Surrogate-model predictions for known or invented materials (not simulated directly).

At the ML-r²SCAN level, amorphous Hf32.4Y7.1O30.2N30.2 (remark: a learned potential made the glass) shows a low-frequency dielectric constant of 24.0.
At the ML-r²SCAN level, amorphous gallium-silicon (23 at.% Ga and 77 at.% Si) (remark: a learned potential made the glass) shows a low-frequency dielectric constant of 15.9.
According to ML-r²SCAN, amorphous Cr56Ta44 oxide (remark: a learned potential made the glass) has a low-frequency dielectric constant of 15.9.
At the ML-r²SCAN level, amorphous Ta-Al-Y-O (cation ratio Ta:Al:Y = 57:33:10) (remark: a learned potential made the glass) shows a low-frequency dielectric constant of 14.5.
According to ML-r²SCAN, amorphous Si25.7B12.7O43.7N17.9 (remark: a learned potential made the glass) has a low-frequency dielectric constant of 4.56.
According to ML-r²SCAN, amorphous Al-Ba-O (cation ratio Al:Ba = 59:41) (remark: a learned potential made the glass) has a low-frequency dielectric constant of 11.4.
At the ML-r²SCAN level, amorphous Ge/Al-doped SnO2 (18 cation % Ge and 5 cation % Al) (remark: a learned potential made the glass) shows a low-frequency dielectric constant of 13.5.
According to ML-r²SCAN, amorphous Te32Se46P22 (remark: a learned potential made the glass) has a low-frequency dielectric constant of 18.4.
At the ML-r²SCAN level, amorphous Ta44Al39Hf17 oxynitride with 26% N (remark: a learned potential made the glass) shows a low-frequency dielectric constant of 17.2.
According to ML-r²SCAN, amorphous Si-doped Nb2O5 (17 cation % Si) (remark: a learned potential made the glass) has a low-frequency dielectric constant of 18.2.
At the ML-r²SCAN level, amorphous indium-silicon-selenium (27 at.% In, 17 at.% Si and 56 at.% Se) (remark: a learned potential made the glass) shows a low-frequency dielectric constant of 14.6.
At the ML-r²SCAN level, amorphous hafnium-selenium (24 at.% Hf and 76 at.% Se) (remark: a learned potential made the glass) shows a low-frequency dielectric constant of 15.0.
At the ML-r²SCAN level, amorphous Y44Zr34Ti22 oxide (remark: a learned potential made the glass) shows a low-frequency dielectric constant of 22.2.
At the ML-r²SCAN level, amorphous Ge17Sn7Se76 (remark: a learned potential made the glass) shows a low-frequency dielectric constant of 9.1.
At the ML-r²SCAN level, amorphous Hf-Al-La-O (cation ratio Hf:Al:La = 44:34:22) (remark: a learned potential made the glass) shows a low-frequency dielectric constant of 17.2.
According to ML-r²SCAN, amorphous Si44Ga25Se31 (remark: a learned potential made the glass) has a low-frequency dielectric constant of 13.5.
According to ML-r²SCAN, amorphous Sr49.8La3.8O28.3N18.1 (remark: a learned potential made the glass) has a low-frequency dielectric constant of 16.5.
According to ML-r²SCAN, amorphous Si74Sn26 oxide (remark: a learned potential made the glass) has a low-frequency dielectric constant of 5.55.
At the ML-r²SCAN level, amorphous Si-Zn-Ti-Sn-O (cation ratio Si:Zn:Ti:Sn = 71:19:5:5) (remark: a learned potential made the glass) shows a low-frequency dielectric constant of 5.54.
According to ML-r²SCAN, amorphous Si0.685N0.315:H (27 at.% H, ρ = 2.736 g/cm³) (remark: a learned potential made the glass) has a low-frequency dielectric constant of 12.4.
According to ML-r²SCAN, amorphous W/La-doped ZnO (13 cation % W and 6 cation % La) (remark: a learned potential made the glass) has a low-frequency dielectric constant of 15.3.
At the ML-r²SCAN level, amorphous Zn-In-Al-Ga-O (cation ratio Zn:In:Al:Ga = 32:27:27:14) (remark: a learned potential made the glass) shows a low-frequency dielectric constant of 12.2.
According to ML-r²SCAN, amorphous Nb38Ti32Si30 oxide (remark: a learned potential made the glass) has a low-frequency dielectric constant of 14.9.
At the ML-r²SCAN level, amorphous Ge-doped WO3 (7 cation % Ge) (remark: a learned potential made the glass) shows a low-frequency dielectric constant of 11.5.
According to ML-r²SCAN, amorphous Si72Co14Zn14 at 2.348 g/cm³ (remark: a learned potential made the glass) has a low-frequency dielectric constant of 18.8.
At the ML-r²SCAN level, amorphous Co63Si37 oxide (remark: a learned potential made the glass) shows a low-frequency dielectric constant of 8.4.
According to ML-r²SCAN, amorphous indium-germanium-selenium-sulfur (12 at.% In, 17 at.% Ge, 68 at.% Se and 3 at.% S) (remark: a learned potential made the glass) has a low-frequency dielectric constant of 11.1.
At the ML-r²SCAN level, amorphous barium-carbon-hydrogen (38 at.% Ba, 53 at.% C and 9 at.% H, ρ = 2.543 g/cm³) (remark: a learned potential made the glass) shows a low-frequency dielectric constant of 14.9.
According to ML-r²SCAN, amorphous Al-B-Mg-O (cation ratio Al:B:Mg = 53:31:16) (remark: a learned potential made the glass) has a low-frequency dielectric constant of 7.07.
According to ML-r²SCAN, amorphous tantalum-silver-tellurium (52 at.% Ta, 33 at.% Ag and 15 at.% Te) (remark: a learned potential made the glass) has a low-frequency dielectric constant of 19.6.
At the ML-r²SCAN level, amorphous Si23Y12.1Mg5.2O39.9N19.7 (remark: a learned potential made the glass) shows a low-frequency dielectric constant of 11.1.
According to ML-r²SCAN, amorphous Sn-Ga-Si-Zn-O (cation ratio Sn:Ga:Si:Zn = 59:18:13:10) (remark: a learned potential made the glass) has a low-frequency dielectric constant of 12.7.